Al₃Sc(111) coating on N-ended Ta₂N(−12−11) by ML-r²SCAN+rVV10 (remark: this method failed a lab check) -> ideal work of separation 2.9 J/m2
Pb(001) coating on W-ended WC(0001) by ML-r²SCAN+rVV10 (remark: this method failed a lab check) -> ideal work of separation 2.3 J/m2
Zn(0001) coating on BaO-ended BaZrO₃(001) by ML-r²SCAN+rVV10 (remark: this method failed a lab check) -> ideal work of separation 0.8 J/m2
Pt(111) coating on SnO₂(101) by ML-r²SCAN+rVV10 (remark: this method failed a lab check) -> ideal work of separation 1.8 J/m2
Pt(111) coating on TiC(001) by ML-r²SCAN+rVV10 (remark: this method failed a lab check) -> ideal work of separation 3.3 J/m2
CoAl(110) on PbF2(110) (fluorite structure) by ML-r²SCAN+rVV10 (remark: this method failed a lab check) -> ideal work of separation 0.8 J/m2
Pt(111) coating on Ti₂N(111) by ML-r²SCAN+rVV10 (remark: this method failed a lab check) -> ideal work of separation 4.4 J/m2
Bi(0001) coating on NaTaO₃(120) by ML-r²SCAN+rVV10 (remark: this method failed a lab check) -> ideal work of separation 0.2 J/m2
Re(0001) coating on YAlO₃(001) by ML-r²SCAN+rVV10 (remark: this method failed a lab check) -> ideal work of separation 1.7 J/m2
Rh(001) coating on Ni₂Si(210) by ML-r²SCAN+rVV10 (remark: this method failed a lab check) -> ideal work of separation 4.7 J/m2
RuAl(110) coating on Ta-ended Ta₂N(0001) by ML-r²SCAN+rVV10 (remark: this method failed a lab check) -> ideal work of separation 5.5 J/m2
Nb(110) on WC-ended W2C(110) (ζ-Fe2N structure) by ML-r²SCAN+rVV10 (remark: this method failed a lab check) -> ideal work of separation 4.9 J/m2
Ir(111) coating on NiSi(210) by ML-r²SCAN+rVV10 (remark: this method failed a lab check) -> ideal work of separation 4.1 J/m2
CuAu(101) on PtSi(011) (MnP structure) by ML-r²SCAN+rVV10 (remark: this method failed a lab check) -> ideal work of separation 2.4 J/m2
TiAl(101) coating on TaN-ended Ta₂N(10−11) by ML-r²SCAN+rVV10 (remark: this method failed a lab check) -> ideal work of separation 3.3 J/m2
Pb(001) coating on N-ended tungsten carbide-structured TaN(10−12) by ML-r²SCAN+rVV10 (remark: this method failed a lab check) -> ideal work of separation 0.9 J/m2